Machine-learning estimates, not calculations

According to estimated HSE06, La on Ga's site next to interstitial Cr in zinc-blende GaAs (F-43m) has a binding energy (energy released on pairing) for (La_Ga-Cr_i)[2+] from La_Ga[0] + Cr_i[2+] of 0.26 eV.
According to estimated HSE06, I on O's site next to interstitial F in monoclinic HfO2 (P21/c) has a binding energy (energy released on pairing) for n-type limit, EF = Ec of 0.65 eV.
According to estimated HSE06, a pair made of Li substituting for Zn and W substituting for Zn in zincblende ZnS (F-43m) has a binding energy (energy released on pairing) for (Li_Zn-W_Zn)[0] from Li_Zn[−] + W_Zn[+] of 0.5 eV.
At the ML-r2SCAN level, Cr_i diffusion in tetragonal ZrO2 (P42/nmc) (triply positive) shows a migration barrier of 2.49 eV.
According to ML-predicted HSE06, C on Ge's site next to a vacancy of O in rutile GeO2 (P42/mnm) has a binding energy (energy released on pairing) for neutral defects of 1.11 eV.
According to surrogate HSE06, F on O's site next to interstitial Co in cubic Y2O3 (Ia-3) (remark: shallow levels aren't counted) has a trap level Et − Ev (0/+) of 4.7 eV.
At the surrogate HSE06 level, a pair made of La substituting for Al and Sb substituting for Al in w-AlN shows a binding energy (energy released on pairing) for (La_Al-Sb_Al)[−] from La_Al[0] + Sb_Al[−] of 0.45 eV.
According to surrogate r2SCAN, vanadium migration by the interstitial mechanism in SiC (P63mc) (4H, charge +3) has a migration barrier of 2.92 eV.
At the estimated HSE06 level, Sn_i diffusion in corundum Al2O3 (R-3c) (doubly positive) shows a migration barrier of 2.48 eV.
According to ML-estimated HSE06, a pair made of N substituting for O and a C interstitial defect in A-La2O3 (remark: shallow levels aren't counted) has a trap level Et − Ev (+/3+) of 3.05 eV.
At the estimated HSE06 level, F on C's site next to interstitial Li in C (Fd-3m) shows a binding energy (energy released on pairing) for neutral defects of 5.29 eV.
According to ML-HSE06, a pair made of substitutional Cl and a Co interstitial defect in diamond cubic Si (Fd-3m) has a binding energy (energy released on pairing) for (Cl_Si-Co_i)[2+] from Cl_Si[+] + Co_i[+] of 0.44 eV.
According to ML-estimated HSE06, a pair made of an O-on-Ga antisite defect and S substituting for O in β-Ga2O3 (C2/m) has a binding energy (energy released on pairing) for (O_Ga-S_O)[4+] from O_Ga[2+] + S_O[2+] of 2.3 eV.
At the ML-HSE06 level, B on Ge's site next to F on Ge's site in diamond-cubic Ge (Fd-3m) shows a binding energy (energy released on pairing) for (B_Ge-F_Ge)[0] from B_Ge[−] + F_Ge[+] of 0.45 eV.
According to ML-HSE06, a pair made of I substituting for O and a H interstitial defect in rutile SnO2 (remark: shallow levels aren't counted) has a trap level Et − Ev (2+/4+) of 0.09 eV.
At the estimated HSE06 level, a pair made of Ca substituting for Ti and S substituting for O in rutile TiO2 (P42/mnm) shows a binding energy (energy released on pairing) for (Ca_Ti-S_O)[2−] from Ca_Ti[2−] + S_O[0] of 0.04 eV.
According to ML-predicted r2SCAN, Cu_i diffusion in α-quartz SiO2 (P3221) (net charge 0) has a migration barrier of 0.14 eV.
According to ML-predicted HSE06, a pair made of Se substituting for S and a H interstitial defect in 2H-WS2 (remark: shallow levels aren't counted) has a trap level Et − Ev (−/+) of 1.13 eV.
According to ML-estimated HSE06, As on N's site next to interstitial H in Si2N2O (Cmc21) has a binding energy (energy released on pairing) for neutral defects of 0.58 eV.
According to ML-estimated HSE06, a pair made of an As-on-B antisite defect and N substituting for As in cubic BAs has a binding energy (energy released on pairing) for p-type limit, EF = Ev of 0.65 eV.
At the ML-predicted HSE06 level, a pair made of K substituting for Ga and a F interstitial defect in InGaZnO4 (P2/m) (chemically ordered alloy) shows a binding energy (energy released on pairing) for neutral defects of 1.42 eV.
According to ML-estimated HSE06, Zr migration by the interstitial mechanism in YOF (R-3m) (rhombohedral, charge +2) has a migration barrier of 1.85 eV.
At the ML-predicted HSE06 level, a pair made of P substituting for O and a Mn interstitial defect in alpha-SnO shows a binding energy (energy released on pairing) for (P_O-Mn_i)[2+] from P_O[−] + Mn_i[3+] of 1.19 eV.
At the estimated HSE06 level, Ga on B's site next to Ge on B's site in BN (F-43m) shows a binding energy (energy released on pairing) for (Ga_B-Ge_B)[+] from Ga_B[0] + Ge_B[+] of -0.2 eV.